Machine-learning estimates (not calculations)

ML-DFT (r2SCAN) run on nickel zinc boride Ni12ZnB5 (Immm, no. 71) finished: estimated band gap = 0.00 eV
ML-r2SCANh run on strontium hydride fluoride (P4/nmm, no. 129) finished: estimated band gap = 4.76 eV
ML-DFT (r2SCAN) run on MgPdAs (C2/c) finished: estimated band gap = 0.00 eV
ML-DFT (r2SCAN) run on Zr-Zn-Fe-Co compound Zr2ZnFe2Co4 (P3m1, no. 156) finished: estimated band gap = 0.00 eV
ML-DFT-PBEsol run on holmium copper antimonide HoCuSb2 (P4/nmm, no. 129) (remark: 4f levels left out) finished: estimated band gap = 0.00 eV
ML-r2SCAN+rVV10 run on cesium indium antimonide Cs3In2Sb3 (Cmcm, no. 63) finished: estimated band gap = 0.33 eV
ML-r2SCAN+rVV10 run on Ca5Mg3GeBi3Sb (Pmma, no. 51) finished: estimated band gap = 0.00 eV
ML-DFT (r2SCAN) run on Cs8SrReBr2O28 (Im-3, no. 204) finished: estimated band gap = 0.37 eV
ML-DFT (r2SCAN) run on Zr-Ir compound ZrIr3 (C2/m, no. 12) finished: estimated band gap = 0.00 eV
ML-r2SCAN+rVV10 run on TbScTaFeS6 (Cmme, no. 67) (remark: 4f levels left out) finished: estimated band gap = 0.00 eV
ML-r2SCAN+rVV10 run on Ba-Sr-Ag compound BaSrAg (P3m1, no. 156) finished: estimated band gap = 0.00 eV
ML-DFT (r2SCAN) run on Ag2Th3S7 (P1) finished: estimated band gap = 1.95 eV
ML-DFT (r2SCAN) run on rhodium vanadium selenide RhVSe4 (Pmn2_1, no. 31) finished: estimated band gap = 0.00 eV
ML-DFT (r2SCAN) run on barium magnesium platinum antimonide Ba2MgPt4Sb3 (P-4m2, no. 115) finished: estimated band gap = 0.00 eV
ML-DFT (r2SCAN) run on Sn24Zn7MnO32 (Cm) finished: estimated band gap = 1.23 eV
ML-rev-vdW-DF2 run on Na2Se5F2 (Cmcm) finished: estimated band gap = 0.65 eV